Output of a DFT surrogate for possibly hypothetical materials

At the ML-r²SCAN level, W₂Zr₂C₃ [C2/m, monoclinic] shows a bulk modulus of 238 GPa.